Approximate values from a learned model (not first-principles results)

When Cu$_5$Pt$_4$ (I4/mmm, no. 139) is calculated with ML-DFT (PBEsol), the formation energy from the elements is -0.1 eV atom⁻¹.
When Ga$_6$GdLuO$_6$ (Pnc2, no. 30) is calculated with ML-DFT (r2SCAN), the predicted E$_{gap}$ is 0.0 eV.